Rough figures, taken from calculations and perturbed at random

diamond-cubic germanium (Fd-3m), P substitutional paired with a Sn substitutional / approximate DFT-HSE06 / binding energy E_b ((P(Ge)-Sn(Ge))⁺ from P(Ge)⁺ + Sn(Ge)⁰, energy released on pairing) 0.51 eV
monoclinic ordered Hf₀.₅Zr₀.₅O₂ (Pc), substitutional Y on the Zr site paired with H at an interstitial site, ordered alloy / approximate DFT-HSE06 / binding energy E_b ((Y(Zr)-Hᵢ)⁰ from Y(Zr)⁻ + Hᵢ⁺, energy released on pairing) 0.16 eV
4H-SiC (P63mc), S on C's site next to S on C's site / approximate DFT-HSE06 / binding energy E_b (n-type limit, E_F = E_c, energy released on pairing) -0.1 eV
2H-molybdenum disulfide (P6₃/mmc), substitutional O on the S site paired with H at an interstitial site / approximate DFT-HSE06 / binding energy E_b ((O(S)-Hᵢ)⁺ from O(S)⁰ + Hᵢ⁺, energy released on pairing) 1.17 eV
alpha-alumina (R-3c), substitutional La on the Al site paired with substitutional Zn on the Al site / approximate DFT-HSE06 / binding energy E_b (neutral pair from neutral constituents, energy released on pairing) 0.5 eV
α-quartz silica (P3₂21), substitutional Hf on the Si site paired with K at an interstitial site / approximate DFT-HSE06 (remark: the host may rearrange around Hf_Si–K_i(0)) / binding energy E_b (neutral pair from neutral constituents, energy released on pairing) 1.14 eV
rutile germanium dioxide (P4₂/mnm), substitutional Al on the Ge site paired with substitutional F on the O site / approximate DFT-HSE06 / binding energy E_b (neutral pair from neutral constituents, energy released on pairing) 4.31 eV
sinoite (disilicon dinitride oxide), O-on-N antisite paired with a vacancy on the N sublattice / approximate DFT-HSE06 (remark: v_N can rearrange into a lower defect) / binding energy E_b ((O(N)-V(N))⁰ from O(N)⁺ + V(N)⁻, energy released on pairing) 1.93 eV
HfO2 (Pca21), Al on Hf's site next to Sr on Hf's site / approximate DFT-HSE06 (remark: the host may rearrange around Al_Hf–Sr_Hf(+3); the host may rearrange around Al_Hf(+1); the host may rearrange around Sr_Hf(+2)) / binding energy E_b (Fermi level at the host's own trapped hole's level, energy released on pairing) 0.84 eV
c-silicon, Ga substitutional paired with H at an interstitial site / approximate DFT-HSE06 / binding energy E_b (neutral pair from neutral constituents, energy released on pairing) 2.15 eV
wurtzite gallium nitride, substitutional Ge on the Ga site paired with substitutional P on the N site / approximate DFT-HSE06 / binding energy E_b (neutral pair from neutral constituents, energy released on pairing) 0.09 eV
zinc-blende GaAs (F-43m), Zn on Ga's site next to Zn on Ga's site / approximate DFT-HSE06 / binding energy E_b ((Zn(Ga)-Zn(Ga))²⁻ from Zn(Ga)⁻ + Zn(Ga)⁻, energy released on pairing) -0.45 eV
monoclinic IGZO (InGaZnO₄) (P2/m), substitutional Si on the Ga site paired with substitutional Si on the Ga site, ordered alloy / approximate DFT-HSE06 / binding energy E_b (p-type limit, E_F = E_v, energy released on pairing) 0.45 eV
baddeleyite (zirconia), substitutional Ca on the Zr site paired with substitutional Ta on the Zr site / approximate DFT-HSE06 / binding energy E_b ((Ca(Zr)-Ta(Zr))²⁻ from Ca(Zr)²⁻ + Ta(Zr)⁰, energy released on pairing) -0.1 eV
bixbyite indium oxide (Ia-3), substitutional Al on the In site paired with substitutional Mg on the In site / approximate DFT-HSE06 (remark: the host may rearrange around Al_In–Mg_In(+2); the host may rearrange around Mg_In(+1)) / binding energy E_b ((Al(In)-Mg(In))²⁺ from Al(In)⁺ + Mg(In)⁺, energy released on pairing) 0.22 eV
beta-silicon nitride, substitutional Mg on the Si site paired with a Si-on-N antisite / approximate DFT-HSE06 / binding energy E_b (neutral pair from neutral constituents, energy released on pairing) 6.04 eV
cubic diamond (carbon), O substitutional paired with a P substitutional / approximate DFT-HSE06 / binding energy E_b ((O(C)-P(C))⁻ from O(C)⁻ + P(C)⁰, energy released on pairing) 5.31 eV
cubic indium phosphide (F-43m), P-on-In antisite paired with substitutional Si on the In site / approximate DFT-HSE06 / binding energy E_b ((P(In)-Si(In))²⁺ from P(In)⁺ + Si(In)⁺, energy released on pairing) 0.05 eV
cubic Y2O3 (Ia-3), N on O's site next to interstitial H / approximate DFT-HSE06 / binding energy E_b (neutral pair from neutral constituents, energy released on pairing) 4.63 eV
zircon (ZrSiO₄), substitutional F on the O site paired with H at an interstitial site / approximate DFT-HSE06 / binding energy E_b (neutral pair from neutral constituents, energy released on pairing) 3.14 eV
anatase (titanium dioxide), substitutional Al on the Ti site paired with H at an interstitial site / approximate DFT-HSE06 / binding energy E_b ((Al(Ti)-Hᵢ)⁰ from Al(Ti)⁻ + Hᵢ⁺, energy released on pairing) 0.12 eV
zinc-blende cadmium telluride, substitutional As on the Te site paired with substitutional P on the Te site / approximate DFT-HSE06 / binding energy E_b ((As(Te)-P(Te))²⁻ from As(Te)⁻ + P(Te)⁻, energy released on pairing) -0.24 eV
hexagonal lanthanum oxide (P-3m1), substitutional Al on the La site paired with substitutional F on the O site / approximate DFT-HSE06 / binding energy E_b ((Al(La)-F(O))⁰ from Al(La)⁻ + F(O)⁺, energy released on pairing) 0.17 eV
B4 zinc oxide, substitutional Li on the Zn site paired with substitutional Li on the Zn site / approximate DFT-HSE06 (remark: a level of Li_Zn(0) may be missing; Li_Zn probably holds its hole too weakly here) / binding energy E_b ((Li(Zn)-Li(Zn))⁰ from Li(Zn)⁰ + Li(Zn)⁰, energy released on pairing) 0.4 eV